Task: estimate the ML-HSE06 + SOC result for the In<sub>0.25</sub>Al<sub>0.75</sub>As<sub>0.3125</sub>Sb<sub>0.6875</sub>/Al<sub>0.375</sub>Ga<sub>0.625</sub>Sb heterojunction, pseudomorphic on InP(001) (remark: this method failed a lab check).
Answer: electron barrier from the first layer into the second -0.01 eV

Task: estimate the ML-r²SCAN+rVV10 result for Ba1 Br6 Ca1 Sr1 (space group #163) (remark: without LO-TO splitting).
Answer: highest zone-center phonon 202 cm⁻¹